Crystal  Symmetry  Theory  High-frequency dielectric constant
BaCl2  I-43m  ML-PBE0  2.9